| crystal | theory | remark | valence offset (film less substrate) [eV] |
|---|---|---|---|
| Ia-3 Dy2O3(110) on R-3m BaNiF6(11-20) | ML-r2SCAN+rVV10 with HSE06 band edges | 4f levels left out | 2.61 |
| Pnma Mg2SiO4(010) on Pm-3m SrTiO3(100), fit 2 | ML-r2SCAN+rVV10 with HSE06 band edges | - | -0.85 |
| SrS2(100) grown on BaZnF4(110) | ML-r2SCAN+rVV10 with HSE06 band edges | - | 4.71 |
| Fm-3m K2PdCl6(110) on P42/nmc ZrO2(100) | ML-r2SCAN+rVV10 with HSE06 band edges | - | -0.79 |
| AlGaN2(010) [wurtzite (10-10)] grown on SnO2(100) | ML-r2SCAN+rVV10 with HSE06 band edges | - | 1.38 |
| Gd3NbO7(100) grown on trigonal SiO2(10-11), fit 2 | ML-r2SCAN+rVV10 with HSE06 band edges | 4f levels left out | 1.60 |
| RbF(100) grown on AgCd2GaS4(100) | ML-r2SCAN+rVV10 with HSE06 band edges | - | -2.72 |
| InAs(110) grown on CuInSe2(110), fit 2 | ML-r2SCAN+rVV10 with HSE06 band edges | - | 0.21 |
| GeSe(001) grown on CuSbS2(001) | ML-r2SCAN+rVV10 with HSE06 band edges | - | 0.59 |
| Ta2O5(100) grown on ZnSe(111)A, fit 2 | ML-r2SCAN+rVV10 with HSE06 band edges | - | -3.30 |
| InGa3N4(010) [wurtzite (11-20)] grown on WS2(0001) | ML-r2SCAN+rVV10 with HSE06 band edges | - | -0.43 |
| cubic CdSe(110) grown on CdTe(110) | ML-r2SCAN+rVV10 with HSE06 band edges | - | -0.51 |
| TlBiS2(0001) grown on RuGa2(001) | ML-r2SCAN+rVV10 with HSE06 band edges | - | -0.86 |
| K2Te(111) grown on tetragonal HfO2(001) | ML-r2SCAN+rVV10 with HSE06 band edges | - | 4.08 |
| Mg3P2O8(011) grown on GaAs(111)B | ML-r2SCAN+rVV10 with HSE06 band edges | - | -4.44 |
| As2Se3(010) grown on SrGd2O4(001) | ML-r2SCAN+rVV10 with HSE06 band edges | 4f levels left out | 1.20 |
| Zn3P2(001) grown on Si(110), fit 2 | ML-r2SCAN+rVV10 with HSE06 band edges | - | 0.11 |
| F-43m CdS(110) on P-4m2 AlInAs2(100) [zincblende (110)], fit 2 | ML-r2SCAN+rVV10 with HSE06 band edges | - | -1.37 |
| Ba2HfS4(001) grown on rhombohedral Al2O3(0001) | ML-r2SCAN+rVV10 with HSE06 band edges | - | 2.17 |
| PbF2(110) grown on tetragonal BaTiO3(110) | ML-r2SCAN+rVV10 with HSE06 band edges | - | -0.85 |
| ZnO(11-20) grown on CuInO2(01-12) | ML-r2SCAN+rVV10 with HSE06 band edges | - | -1.34 |
| AlGa3N4(010) [wurtzite (11-20)] grown on Gd3NbO7(010) | ML-r2SCAN+rVV10 with HSE06 band edges | 4f levels left out | 0.00 |
| P-3m1 MgO2H2(0001) on P42/nmc HfO2(001) | ML-r2SCAN+rVV10 with HSE06 band edges | - | 2.30 |
| P42/nmc ZrO2(100) on P-1 HfZrO4(001) [baddeleyite (001)] | ML-r2SCAN+rVV10 with HSE06 band edges | - | -0.08 |
| RbI(100) grown on hexagonal CdS(11-20) | ML-r2SCAN+rVV10 with HSE06 band edges | - | -0.39 |
| Fm-3m LiBr(100) on R3m Ga3PO7(11-20) | ML-r2SCAN+rVV10 with HSE06 band edges | - | 1.37 |
| MgBr2(0001) grown on Ga2AsP(100) [zincblende (110)] | ML-r2SCAN+rVV10 with HSE06 band edges | - | -2.74 |
| LiBr(100) grown on cubic LaAlO3(110), fit 3 | ML-r2SCAN+rVV10 with HSE06 band edges | - | 0.51 |
| I-42d ZnSiAs2(101) on Fm-3m LiBr(100) | ML-r2SCAN+rVV10 with HSE06 band edges | - | 2.31 |
| BiOCl(001) grown on CdTe(110) | ML-r2SCAN+rVV10 with HSE06 band edges | - | -2.78 |
| P4/nmm Bi2OS2(001) on P21/c Ca3WO6(001) | ML-r2SCAN+rVV10 with HSE06 band edges | - | 2.23 |
| P42/mnm MgF2(110) on P3121 Te(10-10) | ML-r2SCAN+rVV10 with HSE06 band edges | - | -6.43 |